{"compound": "Al2O4Sr", "space_group": "Cm, No. 8", "method": "ML-r²SCAN", "total (electronic + ionic) dielectric constant": 10}